Machine-learning estimates, not calculations

Compound	Symmetry	Case	Functional	Result
beta-Ga2O3	C2/m	Al on Ga's site next to Sc on Ga's site	ML-predicted HSE06	neutral binding energy 0.02 eV
crystalline InGaZnO4, with Ga and Zn ordered in rows	-	Fe interstitial beside a Si atom occupying a Ga site	estimated HSE06	binding energy (positive if they attract) (Fermi level at the conduction band's bottom) 0.12 eV
wurtzite AlN	P63mc	O substituting for N paired with Zr in place of one Al atom	ML-HSE06	complex binding energy for total charge +2 -0.6 eV
4H-SiC	-	complex of a carbon atom occupying a silicon site and a Co_Si substitution	ML-HSE06	fixed-charge binding energy (q = -2) 0.15 eV
monoclinic HfO2	P21/c	Al on Hf's site next to interstitial O	ML-HSE06	binding energy of the pair in charge state -3 0.03 eV
SiGe, ordered as zinc blende (the real alloy is random)	-	complex of gold substituting for silicon and a boron atom occupying a silicon site	ML-predicted HSE06	defect-pair binding energy for Au_Si(0) + B_Si(-1) + h⁺ → Au_Si–B_Si(0) 0.24 eV
monoclinic ZrO2	P21/c	nearest-neighbour pair of one P atom in place of a host Zr atom and P at a site normally held by Zr	ML-predicted HSE06	energy lowering upon pairing, P_Zr(+1) + P_Zr(+2) → P_Zr–P_Zr(+3) 0.89 eV
cubic BAs	F-43m	complex of lithium at a boron site and a C_i interstitial	ML-estimated HSE06	binding energy (positive if they attract) (Fermi level at the valence band's top) 1.72 eV
diamond cubic Si	Fd-3m	nearest-neighbor pair of a Ni atom at an interstitial site and a Mn_i interstitial	ML-HSE06	E_B (neutral) 0.34 eV
h-BN	P63/mmc	Se_N-C_i pair	ML-predicted HSE06	binding energy (positive if they attract) (Se_N(+1) + C_i(-2) → Se_N–C_i(-1)) 3.8 eV
beta-Si₃N₄	-	interstitial vanadium atom next to a silicon self-interstitial	ML-estimated HSE06	binding energy (positive if they attract) (Si_i(0) + vanadium_i(0) → Si_i–vanadium_i(0)) 2.54 eV
periclase (MgO)	-	Ga_Mg-Y_Mg pair	ML-estimated HSE06	binding energy of the neutral pair 1.75 eV